Estimated by a model fitted to DFT

Crystal  Method  Work of separation [J/m2]
Mo₃Te₄(101̄1) deposited on YZn(110)  surrogate r2SCAN+rVV10  1.9
rhombohedral InSe(0001) deposited on CuCrO₂(11̄02)  surrogate r2SCAN+rVV10  0.41
Hf₃Ge₂(110) deposited on TiGa₃(112)  surrogate r2SCAN+rVV10  3.15
P6/mmm YCu5(10-10) on P63/mmc Ti(0001)  surrogate r2SCAN+rVV10  3.57